Estimates for ideal, clean interfaces

Crystal, Method, Remark, Work of separation [J m-2]
hexagonal NbSe2 (0001) on cubic SrF2 (111), estimated r2SCAN+rVV10, this method failed a lab check: work of separation, 0.27